Q: What does an ML model of a learned potential give for SiO₂-MgO-Al₂O₃ glass (molar ratio 54.8:37.6:7.5)?
A: The mass per unit volume is 2.5 g/cm³.